- orthorhombic KCuPO$_{4}$ (space group Cmce), (011) surface plane: ML-r2SCAN E$_{vac}$ − E$_{VBM}$ 5.41 eV
- triclinic RbAuI$_{4}$O$_{12}$ (space group P-1), (-111) surface plane: ML-r2SCAN E$_{vac}$ − E$_{VBM}$ 7.08 eV
- orthorhombic LiCdAs (space group Pbca), (001) surface plane: ML-r2SCAN E$_{vac}$ − E$_{VBM}$ 3.89 eV
- monoclinic Sr$_{4}$Ga(CN$_{2}$)N$_{3}$ (space group P2$_{1}$/c), (001) surface plane: ML-r2SCAN E$_{vac}$ − E$_{VBM}$ 2.23 eV
- Ca2V3O8 (space group C2/m), (11-1) surface: ML-r2SCAN+rVV10 E$_{vac}$ − E$_{VBM}$ 4.45 eV
- cubic La$_{3}$Al$_{5}$S$_{12}$ (space group Ia-3d), (110) surface plane: ML-r2SCAN E$_{vac}$ − E$_{VBM}$ 5.97 eV
- trigonal Tb$_{2}$CF$_{2}$ (space group P-3m1), (0001) surface plane: ML-r2SCAN+rVV10 (remark: 4f levels left out) E$_{vac}$ − E$_{VBM}$ 4.01 eV
- tetragonal Cs$_{2}$CuF$_{6}$ (space group I4/mmm), (103) surface plane: ML-r2SCAN E$_{vac}$ − E$_{VBM}$ 7.86 eV
- orthorhombic K$_{2}$Mo$_{2}$O$_{7}$ (space group Cmce), (001) surface plane: ML-r2SCAN E$_{vac}$ − E$_{VBM}$ 7.11 eV
- BaB4O7 (space group Pmn21), (010) surface: ML-r2SCAN E$_{vac}$ − E$_{VBM}$ 6.13 eV
- BrO2F (space group Pcca), (010) surface: ML-r2SCAN+rVV10 E$_{vac}$ − E$_{VBM}$ 8.70 eV
- rhombohedral Ca$_{3}$ErRhO$_{6}$ (space group R-3c), (11-20) surface plane: ML-r2SCAN+rVV10 (remark: 4f levels left out) E$_{vac}$ − E$_{VBM}$ 3.24 eV
- rhombohedral KTlCu$_{6}$S$_{4}$ (space group R-3m), (0001) surface plane: ML-r2SCAN E$_{vac}$ − E$_{VBM}$ 3.50 eV
- cubic BaFe$_{2}$Se$_{4}$ (space group Ia-3d), (100) surface plane: ML-r2SCAN E$_{vac}$ − E$_{VBM}$ 5.34 eV
- double perovskite Sr$_{2}$CaWO$_{6}$ (space group P2$_{1}$/c), (11-2) surface plane: ML-r2SCAN E$_{vac}$ − E$_{VBM}$ 5.57 eV
- tetragonal Mg$_{2}$TeSe (space group P-4m2), (112) surface plane: ML-r2SCAN E$_{vac}$ − E$_{VBM}$ 6.10 eV
- LaOCl (space group P4/nmm), (001) surface: ML-r2SCAN E$_{vac}$ − E$_{VBM}$ 7.53 eV
- tetragonal CaSnTe$_{2}$ (space group P4/mmm), (110) surface plane: ML-r2SCAN+rVV10 E$_{vac}$ − E$_{VBM}$ 4.06 eV
- triclinic Hf$_{15}$VO$_{32}$ (space group P1), (001) surface plane: ML-r2SCAN E$_{vac}$ − E$_{VBM}$ 5.76 eV
- tetragonal LiSr$_{3}$TaS$_{6}$ (space group I-4), (110) surface plane: ML-r2SCAN E$_{vac}$ − E$_{VBM}$ 4.99 eV
- rhombohedral GaAsSe$_{3}$ (space group R3), (0001) surface plane: ML-r2SCAN+rVV10 E$_{vac}$ − E$_{VBM}$ 5.51 eV
- triclinic H$_{33}$C$_{25}$N$_{9}$O$_{6}$ (space group P1), (010) surface plane: ML-r2SCAN+rVV10 E$_{vac}$ − E$_{VBM}$ 5.15 eV
- hexagonal Si$_{2}$H$_{2}$Se$_{3}$ (space group P6$_{1}$), (10-10) surface plane: ML-r2SCAN E$_{vac}$ − E$_{VBM}$ 6.17 eV
- monoclinic BaSnSiS$_{4}$ (space group P2$_{1}$/m), (11-2) surface plane: ML-r2SCAN E$_{vac}$ − E$_{VBM}$ 5.38 eV
- orthorhombic RbNbB$_{2}$O$_{6}$ (space group Cmc2$_{1}$), (010) surface plane: ML-r2SCAN E$_{vac}$ − E$_{VBM}$ 5.66 eV
- cubic SiGeO$_{4}$ (space group F-43m), (311) surface plane: ML-r2SCAN E$_{vac}$ − E$_{VBM}$ 7.46 eV
- monoclinic CrBr$_{2}$Cl (space group C2/m), (001) surface plane: ML-r2SCAN+rVV10 E$_{vac}$ − E$_{VBM}$ 7.09 eV
- AgBiP2O7 (space group P21/c), (010) surface: ML-r2SCAN E$_{vac}$ − E$_{VBM}$ 6.67 eV
- monoclinic CsCuCl$_{3}$ (space group C2/m), (100) surface plane: ML-r2SCAN+U+rVV10 E$_{vac}$ − E$_{VBM}$ 6.27 eV
- rhombohedral CdGaPS (space group R3m), (11-20) surface plane: ML-r2SCAN+rVV10 E$_{vac}$ − E$_{VBM}$ 5.89 eV
- rhombohedral Ca$_{3}$Sr$_{2}$As$_{2}$S$_{2}$ (space group R-3m), (10-17) surface plane: ML-r2SCAN+rVV10 E$_{vac}$ − E$_{VBM}$ 3.50 eV
- monoclinic Cu$_{7}$HgW$_{8}$O$_{32}$ (space group C2), (310) surface plane: ML-r2SCAN+rVV10 E$_{vac}$ − E$_{VBM}$ 7.27 eV